Properties predicted by machine learning for possibly hypothetical materials (not first-principles results):

Task: estimate the ML-r²SCAN+rVV10 result for the TiC (100)/single-layer SnSe2 contact.
Answer: unrelaxed work of separation 0.62 J/m²

Task: estimate the ML-r²SCAN+rVV10 result for Ba7Zr2B6O20 (space group P-1).
Answer: predicted band gap 4.49 eV

Q: What does ML-r²SCAN give for Zr3Si2/SiGe (110)?
A: The interface energy is 0.84 J/m².

Q: What does ML-HSE give for a F atom occupying a S lattice site in orthorhombic ordered Hg0.75Cd0.25S (space group Pmn21) (remark: further charges may be stable)?
A: The transition level above valence band (+1/0) is 0.87 eV.

Q: What does ML-HSE give for the (10-10) facet of hexagonal Li2GeTe3O8 (space group P63mc) (from the bulk band edges)?
A: The ionization potential is 6.94 eV.

Q: What does ML-r²SCAN give for Yb on AlSb(110)?
A: The interface energy is -1.80 J/m².

Task: estimate the ML-r²SCAN+rVV10 result for Ba9CaNi2P3 (space group Pmna).
Answer: predicted band gap 0.00 eV

Task: estimate the ML-r²SCAN result for a-Si22.2La17.4O40.5N19.9 (remark: a learned potential made the glass).
Answer: formation energy -2.65 eV/atom

Task: estimate the ML-r²SCAN with HSE06 band edges result for a Ca monovacancy in monoclinic La2CaPtO6 (space group P21/c) (in the growth that favours it most) (remark: further charges may be stable).
Answer: formation energy with Fermi level in mid gap -0.24 eV

Task: estimate the ML-r²SCAN result for tetragonal Cu3Ag3SbPSe8 (space group I-42m) (remark: without LO-TO splitting).
Answer: highest zone-center phonon 332 cm-1

Task: estimate the ML-r²SCAN result for BaSi on CdTe(001).
Answer: interface energy -1.36 J/m²

Q: What does ML-r²SCAN+rVV10 give for the (013) surface of Pd2Se3 (space group Pmmn)?
A: The surface energy is 0.46 J/m2.

Task: estimate the ML-r²SCAN+D4 result for trigonal tungsten sulfoselenide (WSeS) (space group P-3m1).
Answer: formation energy -0.75 eV/atom

Q: What does ML-r²SCAN with HSE06 band edges give for ReSi on ZnO(10-10) (remark: this method failed a lab check)?
A: The electron barrier is -0.18 eV.

Task: estimate the ML-r²SCAN result for monoclinic BaVO2(PO4) (space group P21/c).
Answer: mean lattice thermal conductivity with one isotope of each element at 300 K by the Boltzmann equation in r2SCAN 1.64 W/(m K)

Q: What does an ML model of the study of a defect (r²SCAN+rVV10, against HSE06's band edges) give for interstitial H in SbAsSe3 (space group Pnma) (remark: further charges may be stable)?
A: The defect's formation energy in mid-gap, under the growth that favours it is 1.11 eV.

Task: estimate the ML-r²SCAN result for the (10-10) facet of hexagonal Nb2PdAl3 (space group P63/mmc).
Answer: surface energy 2.13 J/m2

Task: estimate the ML-r²SCAN result for Li2BaPb3 (space group P6/mmm).
Answer: plasma frequency 4.35 eV

Q: What does ML-r²SCAN+rVV10 give for Fm-3m CdO(100) on P42/mnm TiO2(101), fit 2 (remark: this method failed a lab check)?
A: The work of separation is 1.08 J/m².

Q: What does ML-r²SCAN give for tetragonal Ti3Al3Ga7Ge2S3 (space group I-4m2)?
A: The predicted band gap is 0.00 eV.

Q: What does ML-r²SCAN+U give for a neutral O monovacancy in orthorhombic molybdenum dioxide (MoO2) (space group Pnma) (O-rich)?
A: The formation energy is 4.45 eV.

Q: What does ML-r²SCAN give for La2Pt3Sc (space group Fmmm)?
A: The predicted band gap is 0.00 eV.

Task: estimate the ML model of a learned potential result for a-SbTeSe (atomic ratio Sb:Te:Se = 13:53:34).
Answer: density 5.46 g/cm³

Q: What does ML-r²SCAN give for TiNi on Ga2AsP(001)?
A: The interface energy is 0.06 J/m².

Task: estimate the ML-r²SCAN+rVV10 with HSE06 band edges result for R-3m NaN3(01-12) on I-42d MgSiAs2(100).
Answer: valence offset (film less substrate) -2.33 eV

Task: estimate the ML-r²SCAN result for the interface between Os3Ir and amorphous HfO2, with 7 interfacial O atoms per nm² (remark: a learned potential made the glass).
Answer: unrelaxed work of separation 1.94 J/m²

Task: estimate the ML-r²SCAN with HSE06 band edges result for TiFe2/AlN (000-1) (remark: this method failed a lab check).
Answer: electron barrier 1.89 eV

Q: What does ML-HSE06+SOC give for In0.3125Al0.6875As0.375P0.625/Hg0.375Zn0.625S on GaAs(001) (remark: this method failed a lab check)?
A: The electron barrier from the first layer into the second is -0.74 eV.

Q: What does ML-r²SCAN give for monoclinic Ni4AuN (space group C2/c)?
A: The predicted band gap is 0.00 eV.

Task: estimate the ML-HSE result for the H interstitial in rhombohedral CuVO3 (space group R-3) (remark: further charges may be stable).
Answer: transition level above valence band (+1/0) 0.67 eV

Task: estimate the ML-r²SCAN result for tetragonal ONiAl4 (space group P4/mmm).
Answer: resistivity at 300 K 13.4 μΩ cm

Q: What does ML-r²SCAN give for tetragonal Ni3Rh4 (space group I41/a)?
A: The predicted band gap is 0.00 eV.